Surrogate-model predictions

3C-SiC, nearest-neighbor pair of P in place of one Si atom and Cd substituting for C; estimated HSE06 (remark: shallow levels aren't counted); +1/0 level below the conduction band minimum: 1.49 eV